Estimates, from a fitted model

Columns: ML-estimated energy gap [electronvolts]; ML-estimated melting point [kelvins]
Pb$_{0.89}$Sn$_{0.11}$Se | 0.10 1269
Rb2Pt3Se4 (space group Fmmm) | 1.59 1131
Ni$_{0.72}$Fe$_{0.28}$La$_{2}$Se$_{4}$ | 0.78 1582
Tb$_{3}$In$_{3}$SnS$_{11}$ | 1.95 1321
GdMo0.05N0.95 | 1.21 2511
SrSbO$_{2}$I | 3.23 1203
Ce3RuCl3O6 | 2.05 1525
TmH$_{3}$ (space group #185) | 2.41 1384
In$_{0.34}$Ga$_{0.66}$Sb$_{0.866}$As$_{0.134}$ | 0.46 888
Rb$_{2}$Hg$_{3}$Te$_{4}$ | 1.59 876
ZnGa$_{2}$SeO$_{3}$ (space group #1) | 3.19 1604
Rb$_{4}$HgBr$_{6}$ | 3.65 730
BaNi$_{0.06}$Mg$_{0.94}$F$_{4}$ | 6.88 1263
Lu$_{0.55}$Pr$_{0.45}$VO$_{4}$ | 3.44 1971
BaCeAgS$_{3}$ | 2.10 1613
Co$_{0.6}$Zn$_{0.4}$I$_{2}$ | 3.16 725